Calculated results with some random noise added

- crystalline InGaZnO4, with Ga and Zn ordered in rows, S interstitial with charge 0: approximate r2SCAN migration energy (along [0 1 0]) 0.27 eV
- Y2O3 in Ia-3, Hf migration by the vacancy mechanism, bixbyite, on Y's site, paired with a vacancy of Y, charge -2: approximate r2SCAN migration barrier (in all three dimensions) 3.41 eV
- litharge-type SnO, -1 state of F interstitial: approximate HSE06 rate-limiting migration barrier (within the (0 0 1) plane) 0.38 eV
- GeO2 in P3121, +2 state of interstitially diffusing Cr, α-quartz, unpaired electrons: 4: approximate r2SCAN rate-limiting migration barrier (along [0 0 1]) 0.64 eV